Learned estimates of DFT results for materials that may not exist (not simulated directly):

We ran ML-r²SCAN on amorphous Si76Ti15Mg9 oxynitride with 20% N (remark: a learned potential made the glass) and found that its predicted E$_{gap}$ (incl. tail states) is 2.22 eV.
We ran ML-r2SCAN+rVV10 with HSE06 band edges on a TaN(11$\bar{2}$0) [P$\bar{6}$2m] contact on tetragonal Na$_3$PaF$_8$(001) (remark: this method failed a lab check) and found that its Schottky barrier height for electrons is 3.62 eV.
We ran ML-r2SCAN with HSE06's shift on amorphous SiBO$_x$N$_y$ (Si:B = 63:37, O:N = 29:71) (remark: a learned potential made the glass; this method failed a lab check) and found that its predicted Tauc gap is 4.60 eV.
When S on F's site in Ag2HfF6 (P42/mnm) (in the growth that favours it most) is calculated with ML-r2SCAN with HSE06 band edges (remark: further charges may be stable), the defect formation energy with E$_F$ halfway between the VBM and CBM is 2.70 eV.
We ran ML-r2SCAN with hybrid band edges on Hf$_{0.8}$Zr$_{0.2}$O$_{1.22}$N$_{0.52}$ on 4H-SiC (remark: a learned potential made the glass; this method failed a lab check) and found that its electron barrier from 4H-SiC into Hf$_{0.8}$Zr$_{0.2}$O$_{1.22}$N$_{0.52}$ is 0.04 eV.
When Bi on Se's site in Al4SnSe7 (Pc) is calculated with ML-r2SCAN+rVV10 with HSE06 band edges (remark: further charges may be stable), the acceptor ionization energy (0/−) is 1.40 eV.
We ran an ML model of a dielectric-dependent hybrid+SOC on the La$_{0.5}$Bi$_{0.5}$InO$_3$–PbHf$_{0.5}$Ti$_{0.5}$O$_3$ heterointerface, strained to Ca$_{0.5}$Pb$_{0.5}$HfO$_3$ (001) (remark: this method failed a lab check) and found that its electron barrier from La$_{0.5}$Bi$_{0.5}$InO$_3$ into PbHf$_{0.5}$Ti$_{0.5}$O$_3$ is -0.60 eV.
We ran ML-r²SCAN on CaSc$_2$Nb$_4$IrPd$_3$ (P4/mmm) and found that its formation energy per atom is -0.49 eV atom⁻¹.
We ran ML-r2SCAN and r2SCAN+rVV10 on MgBeTe$_2$ (Cm) and found that its static dielectric constant ε$_0$ is 8.0.
We ran ML-r²SCAN on PbThO$_4$ (Cmmm) and found that its m$_h$ is 1.61 mₑ.
We ran an ML model of a dielectric-dependent hybrid+SOC on the β-Al$_{1.5}$In$_{0.5}$O$_3$–β-Al$_{1.5}$Ga$_{0.5}$O$_3$ heterointerface, strained to β-Ga$_2$O$_3$ (010) (remark: this method failed a lab check) and found that its electron barrier from β-Al$_{1.5}$In$_{0.5}$O$_3$ into β-Al$_{1.5}$Ga$_{0.5}$O$_3$ is 0.66 eV.
We ran ML-r2SCAN with HSE06 band edges on TiB2 on Ge(111) (remark: this method failed a lab check) and found that its Schottky barrier height for electrons is 0.62 eV.
We ran ML-r2SCAN+rVV10 on two-layer CoNiSe$_4$ (remark: this method failed a lab check) and found that its interfacial work of separation is 0.686 J m⁻².
When amorphous P$_{0.76}$Sn$_{0.24}$O$_{2.38}$ is calculated with ML-r2SCAN+rVV10 (remark: a learned potential made the glass), the gravimetric density is 3.36 g cm⁻³.
When two-layer InS is calculated with ML-r2SCAN+rVV10 (remark: this method failed a lab check), the interfacial work of separation is 0.244 J m⁻².
We ran ML-r²SCAN on a neutral Ba vacancy in BaTe2Rh2 (I4/mmm) (Ba-rich) and found that its energy of formation is 3.57 eV.
When the In$_{0.5}$Al$_{0.5}$As–In$_{0.4375}$Ga$_{0.5625}$Sb heterointerface, strained to GaAs$_{0.375}$Sb$_{0.625}$ (110) is calculated with ML-HSE06+SOC (remark: this method failed a lab check), the hole barrier from In$_{0.5}$Al$_{0.5}$As into In$_{0.4375}$Ga$_{0.5625}$Sb is -1.27 eV.
When Co(0001) on MoN(10−10) (δ-MoN structure) is calculated with ML-r2SCAN+rVV10 (remark: this method failed a lab check), the ideal work of separation (W$_{sep}$) is 3.02 J m⁻².
We ran ML-r2SCAN+rVV10 on amorphous Ge$_{0.36}$As$_{0.33}$Sb$_{0.08}$Te$_{0.23}$ (remark: a learned potential made the glass) and found that its formation energy is 0.10 eV atom⁻¹.
We ran ML-PBEsol on the (110) surface of MoCo3Al6Si2 (P4/nmm) and found that its specific surface energy is 1.80 J m⁻².
We ran ML-r²SCAN on the (111) surface of CaY$_2$Zn$_2$Cd (Fm$\bar{3}$m) and found that its specific surface energy is 1.01 J m⁻².
We ran ML-HSE06 on a learned potential's paths on Ag migration by the interstitial mechanism in AgVP2O6 (Fmm2) (charge: 1, path: the easiest) and found that its migration energy barrier is 0.25 eV.
We ran ML-r²SCAN on the (111) surface of Mg$_2$ScSe (Cmcm) and found that its specific surface energy is 0.66 J m⁻².
We ran ML-r2SCAN with HSE06 band edges on Cr replacing Cd in Cd$_2$Si$_2$AsP$_3$ (C2) (remark: further charges may be stable) and found that its acceptor ionization energy (0/−) is 1.49 eV.